ScTi7W16O56 (space group P63), at 300 K
functional: ML-r²SCAN+U
median mean free path (MFP) of heat-conducting phonons: 42 nm

MnPdO4 (space group Cm), at 300 K
functional: ML-r2SCAN
median mean free path (MFP) of heat-conducting phonons: 123 nm

Ca2MoO5 (calcium molybdenum oxide) (space group C2), at 300 K
functional: ML-r2SCAN
median mean free path (MFP) of heat-conducting phonons: 25.7 nm

Cu2CrO4Cl (space group Pbcm), at 300 K
functional: ML-r²SCAN+U
median mean free path (MFP) of heat-conducting phonons: 17.3 nm

AgCuAl2Te4 (space group P2/c), at 300 K
functional: ML-r²SCAN+rVV10
median mean free path (MFP) of heat-conducting phonons: 48 nm

Ga3NTe3 (space group Cm), at 300 K
functional: ML-r²SCAN+rVV10
median mean free path (MFP) of heat-conducting phonons: 41 nm

Li3NbS4 (lithium niobium sulfide) (space group Pnma), at 300 K
functional: ML-r²SCAN+rVV10
median mean free path (MFP) of heat-conducting phonons: 24.5 nm

SrTaF7 (space group Pa-3), at 300 K
functional: ML-r2SCAN
median mean free path (MFP) of heat-conducting phonons: 6.2 nm